Calculated results with some random noise added

approximate HSE06 hybrid DFT run on HfO2 (Pca21), F on O's site next to Y on Hf's site finished: pair binding energy (positive = bound) for F(O)^{-} + Y(Hf)^{-} ⇌ (F(O)-Y(Hf))^{2-} = -0.14 eV
approximate HSE06 hybrid DFT run on h-boron nitride (P6_3/mmc), antisite nitrogen on the boron sublattice complexed with antisite nitrogen on the boron sublattice finished: pair binding energy (positive = bound) for N(B)^{0} + N(B)^{0} ⇌ (N(B)-N(B))^{0} = 0.14 eV
approximate HSE06 hybrid DFT run on wurtzite aluminium nitride, zinc atom occupying an aluminum lattice site complexed with a calcium atom occupying an aluminum lattice site finished: pair binding energy (positive = bound) for Ca(Al)^{+} + Zn(Al)^{0} ⇌ (Ca(Al)-Zn(Al))^{+} = 0.31 eV
approximate HSE06 hybrid DFT run on elemental silicon-I, interstitial silicon complexed with substitutional phosphorus (remark: P_Si–Si_i(0) has rearranged away from the named sites) finished: pair binding energy (positive = bound) for P(Si)^{+} + Si(i)^{-} ⇌ (P(Si)-Si(i))^{0} = 1.26 eV
approximate HSE06 hybrid DFT run on m-zirconium oxide, strontium atom occupying a zirconium lattice site complexed with a gallium atom occupying a zirconium lattice site (remark: the host may rearrange around Ga_Zr–Sr_Zr(-1)) finished: (-/3-) transition level below the conduction band = 3.18 eV
approximate HSE06 hybrid DFT run on hexagonal gallium(III) nitride, hydrogen interstitial complexed with a fluorine interstitial (remark: F_i–H_i(+2) can rearrange into a lower defect; F_i–H_i can rearrange into a lower defect; F_i can rearrange into a lower defect) finished: pair binding energy (positive = bound) for F(i)^{+} + H(i)^{+} ⇌ (F(i)-H(i))^{2+} = 0.21 eV